Q: What does ML-r2SCAN+rVV10 with HSE06 band edges give for the Ni(110)/1L SnS contact (remark: this method failed a lab check)?
A: The n-type Schottky barrier is 0.73 eV.

Task: estimate the ML-r2SCAN+rVV10 with HSE06 band edges result for the Cd(0001)/1L SnS2 contact (remark: this method failed a lab check).
Answer: n-type Schottky barrier 0.12 eV

Q: What does ML-r2SCAN+rVV10 with HSE06 band edges give for the NiSi2(110)/1L GaS contact (remark: this method failed a lab check)?
A: The n-type Schottky barrier is 1.08 eV.

Q: What does ML-r2SCAN+rVV10 with HSE06 band edges give for the VN(100)/1L MoSSe (S side down) contact (remark: this method failed a lab check)?
A: The n-type Schottky barrier is 0.20 eV.

Task: estimate the ML-r2SCAN+rVV10 with HSE06 band edges result for the Td-WTe2/1L SnS2 contact (remark: this method failed a lab check).
Answer: n-type Schottky barrier 0.26 eV

Task: estimate the ML-r2SCAN+rVV10 with HSE06 band edges result for the MoSi2(110)/1L HfSe2 contact (remark: this method failed a lab check).
Answer: n-type Schottky barrier 0.22 eV

Task: estimate the ML-r2SCAN+rVV10 with HSE06 band edges result for the Cu(111)/1L WSSe (S side down) contact (remark: this method failed a lab check).
Answer: n-type Schottky barrier 0.43 eV

Task: estimate the ML-r2SCAN+rVV10 with HSE06 band edges result for the NiSi2(110)/1L WSi2N4 contact (remark: this method failed a lab check).
Answer: n-type Schottky barrier 1.58 eV

Task: estimate the ML-r2SCAN+rVV10 with HSE06 band edges result for the Ag(111)/1L ZrNCl contact (remark: this method failed a lab check).
Answer: n-type Schottky barrier 0.12 eV

Q: What does ML-r2SCAN+rVV10 with HSE06 band edges give for the TaN(110)/1L Sb2Te3 contact (remark: this method failed a lab check)?
A: The n-type Schottky barrier is -0.16 eV.

Q: What does ML-r2SCAN+rVV10 with HSE06 band edges give for the As(0001)/1L BiOBr contact (remark: this method failed a lab check)?
A: The n-type Schottky barrier is -0.14 eV.

Q: What does ML-r2SCAN+rVV10 with HSE06 band edges give for the CoSi2(111)/1L GeSe contact (remark: this method failed a lab check)?
A: The n-type Schottky barrier is 1.16 eV.

Task: estimate the ML-r2SCAN+rVV10 with HSE06 band edges result for the Al(110)/1L SnSe contact (remark: this method failed a lab check).
Answer: n-type Schottky barrier 0.58 eV

Q: What does ML-r2SCAN+rVV10 with HSE06 band edges give for the Tl(0001)/1L PtSe2 contact (remark: this method failed a lab check)?
A: The n-type Schottky barrier is 0.59 eV.

Task: estimate the ML-r2SCAN+rVV10 with HSE06 band edges result for the TaN(100)/1L MoSi2N4 contact (remark: this method failed a lab check).
Answer: n-type Schottky barrier -0.15 eV

Task: estimate the ML-r2SCAN+rVV10 with HSE06 band edges result for the Re(10-10)/1L MoS2 contact (remark: this method failed a lab check).
Answer: n-type Schottky barrier 0.74 eV

Q: What does ML-r2SCAN+rVV10 with HSE06 band edges give for the IrO2(110)/1L WSSe (Se side down) contact (remark: this method failed a lab check)?
A: The n-type Schottky barrier is 1.92 eV.

Task: estimate the ML-r2SCAN+rVV10 with HSE06 band edges result for monolayer WSSe (S side down) on TiN(100) (remark: this method failed a lab check).
Answer: n-type Schottky barrier 0.13 eV

Q: What does ML-r2SCAN+rVV10 with HSE06 band edges give for the ZrC(100)/1L α-In2Se3 (octahedral In down) contact (remark: this method failed a lab check)?
A: The n-type Schottky barrier is -0.51 eV.

Task: estimate the ML-r2SCAN+rVV10 with HSE06 band edges result for the WSi2(110)/1L MoS2 contact (remark: this method failed a lab check).
Answer: n-type Schottky barrier 0.50 eV

Q: What does ML-r2SCAN+rVV10 with HSE06 band edges give for the TiS2/1L GaTe contact (remark: this method failed a lab check)?
A: The n-type Schottky barrier is 1.81 eV.

Task: estimate the ML-r2SCAN+rVV10 with HSE06 band edges result for monolayer WSe2 on Mo(111) (remark: this method failed a lab check).
Answer: n-type Schottky barrier 0.68 eV

Task: estimate the ML-r2SCAN+rVV10 with HSE06 band edges result for the TiN(110)/1L GaS contact (remark: this method failed a lab check).
Answer: n-type Schottky barrier 0.87 eV

Task: estimate the ML-r2SCAN+rVV10 with HSE06 band edges result for monolayer PbI2 on Zn(0001) (remark: this method failed a lab check).
Answer: n-type Schottky barrier -0.02 eV